Estimates, from a fitted model

Columns: ML-estimated energy gap [eV]; ML-estimated thermal conductivity [W/m·K]
K0.9Cs0.1ZnF3 = 7.6 4.42
Ba4V2Se6O21 = 2.9 1.28
ordered RbSi0.5Ge1.5 = 1.3 1.16
Ag3GdSe3 = 1.2 0.439
Al3Cd3PS10 = 3.4 1.17
MgAl2Te2S2 = 3.2 2.26
CsTaTeS6 = 1.9 0.87
ZrSnSe0.24Te3.76 = 0.38 0.98